ML estimates for possibly hypothetical materials (not calculations)

We ran ML-r2SCAN+U and HSE06 on Ba₂SbV₂O₈(OH) (#11) and found that its ν of the strongest IR band is 1725 cm^-1.
When HfNb4Mo (Pmma) is calculated with ML-r²SCAN, the vibrational Helmholtz energy A_vib at 298 K is -29 meV/atom.
We ran ML-r²SCAN on Sm6In3Ga7Ag2 (P321) and found that its elastic stiffness constant C12 is 48 GPa.
We ran ML-r2SCAN+rVV10 on glassy Al₀.₅₁Ti₀.₄₂Ba₀.₀₇O₁.₆₈ (remark: a learned potential made the glass) and found that its average bond length is 1.987 angstrom.
We ran ML-r²SCAN on Ca₄CoZn (#123) and found that its imaginary part of the dielectric constant due to interband transitions at 5 eV is 3.06.
When Zr₂Ru₃Ge₂ (#160) is calculated with ML-r²SCAN, the hole effective mass along the c axis is 0.73 m_e.
When LiAcMnO3 (Cmc21) is calculated with ML-r2SCAN+U, the valence-band separation Ev1 − Ev2 within the VBM spin channel is 0.023 eV.
When the S self-interstitial (Sᵢ) in ZnSc₂S₄ (#227) (in the growth that favours it most) is calculated with ML-r2SCAN with HSE06 band edges (remark: further charges may be stable), the E_form at the VBM (q = +2) is 1.38 eV.